Predictions of a model fitted to DFT for known or invented materials (not calculations):

With ML-r2SCAN+rVV10 shifted to the HSE06 gap, we obtain for PtIrBr₇ (C222) an optical absorption edge at 1 μm⁻¹ (direct transitions only) of 1.95 eV.
With ML-r2SCAN+U shifted to the HSE06 gap, we obtain for KNa₂MgCoO₄ (P2/m) an optical absorption edge at 1 μm⁻¹ (direct transitions only) of 3.27 eV.
Calculations on CsBaRhF₆ (F-43m) with ML-r2SCAN shifted to the HSE06 gap yield an optical absorption edge at 1 μm⁻¹ (direct transitions only) of 5.21 eV.
Calculations on Ba₂BiN₂F (Pnma) with ML-r2SCAN shifted to the HSE06 gap yield an optical absorption edge at 1 μm⁻¹ (direct transitions only) of 2.23 eV.
Calculations on InLi(PO₄)₂ (P4₂/n) with ML-r2SCAN+U shifted to the HSE06 gap yield an optical absorption edge at 1 μm⁻¹ (direct transitions only) of 5.75 eV.
Calculations on Ga₂H₆NO (P-1) with ML-r2SCAN+rVV10 shifted to the HSE06 gap yield an optical absorption edge at 1 μm⁻¹ (direct transitions only) of 4.58 eV.
With ML-r2SCAN+U+rVV10 shifted to the HSE06 gap, we obtain for Sr₂NiCl₆ (C2/m) an optical absorption edge at 1 μm⁻¹ (direct transitions only) of 4.45 eV.
With ML-r2SCAN+rVV10 shifted to the HSE06 gap, we obtain for SbPSe3 (Pnma) an optical absorption edge at 1 μm⁻¹ (direct transitions only) of 1.08 eV.